Calculated results with some random noise added

alpha-Al2O3, Ge_Al substitutional defect adjacent to a single H interstitial by approximate HSE06 => fixed-charge binding energy (q = -1) 1.52 eV
cubic diamond (C), nearest-neighbor pair of a N_C substitution and a nitrogen atom occupying a carbon site by approximate HSE06 => binding energy (positive if they attract) (N_C(0) + N_C(0) → N_C–N_C(0)) 4.05 eV
wurtzite AlN, nearest-neighbor pair of a V_Al vacancy and a Si_Al substitution by approximate HSE06 (remark: v_Al can rearrange into a lower defect) => pair binding energy at total charge +2 -0.01 eV
zinc-blende GaAs [F-43m], Be at a site normally held by Ga as a nearest neighbour of substitutional Zn on the Ga site by approximate HSE06 => binding energy evaluated at the valence band's top -0.01 eV
monoclinic HfO2 [P21/c], Sc occupying one Hf site with N at a site normally held by O as its nearest neighbour by approximate HSE06 => binding energy of the +1 complex 0.73 eV
Hf0.5Zr0.5O2 in hafnia's polar orthorhombic form, with Hf and Zr in alternate (001) planes, Mg in place of one Hf atom beside a F_O substitution by approximate HSE06 (remark: the host may rearrange around F_O–Mg_Hf(+1); the host may rearrange around Mg_Hf(0)) => binding energy (positive if they attract) (F_O(+1) + Mg_Hf(0) → F_O–Mg_Hf(+1)) 1.13 eV
B4 ZnO, Zn at an interstitial site next to the N-on-O substitution by approximate HSE06 => binding energy, neutral complex from neutral partners 2.43 eV
hafnon, HfSiO4, P-on-Si substitution immediately neighbouring substitutional P on the Si site by approximate HSE06 => E_B (neutral) 1.64 eV